{"compound": "NbCuGa7Y", "space_group": "Cm", "system": "(001) surface", "method": "ML-RPBE", "hydrogen adsorption energy calculated with the RPBE functional [eV]": -0.03}
{"compound": "Ni7Ti", "space_group": "P-6m2", "method": "ML-r2SCAN meta-GGA", "formation energy [eV per atom]": -0.15}
{"compound": "CaOs in contact with a-HfO2", "method": "ML-r2SCAN meta-GGA", "remark": "a learned potential made the glass; this method failed a lab check", "effective gate work function φm,eff [eV]": 3.30}
{"compound": "Fr5AgO2Te", "space_group": "P4/mmm", "system": "Eu on Fr's site, in the growth that favours it most", "method": "ML-r2SCAN with HSE06 band edges", "remark": "further charges may be stable", "formation energy ΔEf with the Fermi level at the center of the bandgap [eV]": 1.01}
{"compound": "P6_3mc InN(10-10) grown on Pnnm CaBr2(110)", "method": "ML-r2SCAN+rVV10 with HSE06 band edges", "Ev(InN) - Ev(CaBr2) [eV]": 1.36}
{"compound": "W4MgO12", "space_group": "P-42m", "method": "ML-r2SCAN+U", "formation energy [eV per atom]": -2.24}
{"compound": "V2CuN", "space_group": "Cmcm", "system": "(111) surface", "method": "ML-r2SCAN meta-GGA", "surface energy [J/m^2]": 2.05}
{"compound": "junction between GaAs0.4375Sb0.5625 and In0.5Al0.5As0.0625P0.9375 (substrate: InP(110))", "method": "ML-HSE06+SOC", "remark": "this method failed a lab check", "Ec(In0.5Al0.5As0.0625P0.9375) - Ec(GaAs0.4375Sb0.5625) [eV]": 0.11}
{"compound": "Cu3InCs12Si16", "space_group": "Pmmn", "method": "ML-r2SCAN meta-GGA", "r2SCAN electronic dielectric constant": 6.47}
{"compound": "Ca4VRh2O10", "space_group": "Amm2", "method": "ML-r2SCAN meta-GGA", "estimated electronic band gap [eV]": 0.00}
{"compound": "La", "space_group": "P6_3/mmc", "system": "dilute Mo solute", "method": "ML-r2SCAN meta-GGA", "enthalpy of dissolution of the solute from its elemental form [eV]": 1.47}
{"compound": "Al2ScSi2", "space_group": "P-3m1", "system": "(01-11) facet", "method": "an ML model of the study of adsorption in HSE06 (starting from r2SCAN's structures)", "hybrid-DFT (HSE06) adsorption energy for *S [eV]": -1.62}
{"compound": "Al4Ge3", "space_group": "P6_3/m", "method": "ML-r2SCAN meta-GGA", "estimated electronic band gap [eV]": 0.00}
{"compound": "amorphous Sr45La42Ta13 oxide", "method": "ML-r2SCAN meta-GGA", "remark": "a learned potential made the glass", "ΔEf [eV per atom]": -3.16}
{"compound": "ordered Mg0.75Cd0.25S", "space_group": "Pmn2_1", "method": "ML-r2SCAN meta-GGA", "r2SCAN electronic dielectric constant": 4.12}
{"compound": "Ga2ZnGeAsP3", "space_group": "Cmc2_1", "method": "ML-r2SCAN meta-GGA", "shear elastic modulus [GPa]": 53}